## triclinic ordered In0.5Ga1.5O3 [P-1, No. 2], F(O) center, at the allowed chemical potentials that minimize its formation energy
ML-r²SCAN with HSE06 band edges results
remark: further charges may be stable
formation energy with Fermi level in mid gap: -1.01 eV

## orthorhombic LaO5TiY [Pnma, No. 62], Y(i) center, at the allowed chemical potentials that minimize its formation energy
ML-r²SCAN with HSE06 band edges results
remark: further charges may be stable
formation energy with Fermi level in mid gap: -0.80 eV

## trigonal Li4Te4Th [P-3m1, No. 164], Te(Th) center, at the allowed chemical potentials that minimize its formation energy
ML-r²SCAN with HSE06 band edges results
remark: further charges may be stable
formation energy with Fermi level in mid gap: 1.79 eV

## tetragonal BaLa2O7Sc2 [P4_2/mnm, No. 136], H(O) center, at the allowed chemical potentials that minimize its formation energy
ML-r²SCAN with HSE06 band edges results
remark: further charges may be stable
formation energy with Fermi level in mid gap: -0.09 eV

## cubic CrPSe [P2_13, No. 198], Se(i) center, at the allowed chemical potentials that minimize its formation energy
ML-r²SCAN+rVV10 with HSE06 band edges results
remark: further charges may be stable
formation energy with Fermi level in mid gap: 3.79 eV

## ScPtSb [F-43m], N on Sb's site, in the growth that favours it most
ML-r²SCAN with HSE06 band edges results
remark: further charges may be stable
formation energy with Fermi level in mid gap: 4.85 eV

## monoclinic O5Ta2 [C2/c, No. 15], I(O) center, at the allowed chemical potentials that minimize its formation energy
ML-r²SCAN with HSE06 band edges results
remark: further charges may be stable
formation energy with Fermi level in mid gap: 1.03 eV

## monoclinic AlMnO16TaTi5 [P2, No. 3], Zr(Al) center, at the allowed chemical potentials that minimize its formation energy
ML-r²SCAN with HSE06 band edges results
remark: further charges may be stable
formation energy with Fermi level in mid gap: -0.10 eV

## orthorhombic MgO3Ti [Pnma, No. 62], Br(i) center
an ML model of the study of a defect (r²SCAN, against HSE06's band edges) results
remark: further charges may be stable
defect's formation energy in mid-gap, under the growth that favours it: 7.45 eV

## tetragonal PdSe [P4_2/mbc, No. 135], H(i) center
an ML model of the study of a defect (r²SCAN, against HSE06's band edges) results
remark: further charges may be stable
defect's formation energy in mid-gap, under the growth that favours it: 0.48 eV

## orthorhombic La2LiNS2 [Ibam, No. 72], Li(S) center
an ML model of the study of a defect (r²SCAN, against HSE06's band edges) results
remark: further charges may be stable
defect's formation energy in mid-gap, under the growth that favours it: -0.14 eV

## triclinic Ag4O5W [P-1, No. 2], Sb(W) center, at the allowed chemical potentials that minimize its formation energy
ML-r²SCAN with HSE06 band edges results
remark: further charges may be stable
formation energy with Fermi level in mid gap: 0.32 eV